Cmce Bi2TeO6(010) on Pm-3m Ca3BiN(100) by ML-r2SCAN+rVV10 with HSE06 band edges -> valence-band edge of Bi2TeO6 above that of Ca3BiN -3.0 eV
tetragonal HfLaGe (space group P4/nmm), interchange of one Hf atom and one Ge atom, charge: 0 by ML-r2SCAN -> defect formation energy E_form of a closely spaced antisite pair 2.6 eV